Estimates, from a fitted model

For each compound: ML-estimated elastic modulus E [GPa]; ML-estimated thermal conductivity [W/(m K)]; ML-estimated enthalpy of formation from the elements [eV/atom]; ML-estimated shear modulus G [GPa]; ML-estimated mean atomic volume [Å³]
FeAlPt₂ is 202, 24.4, -0.69, 76, 14.17
Eu1.1Ru0.9B is 103, 6.3, -0.42, 41.3, 18.38
Dy₂CdSi₂ is 149, 15.8, -0.71, 61, 21.2
TaCo₅ is 246, 22.1, -0.13, 90, 12.03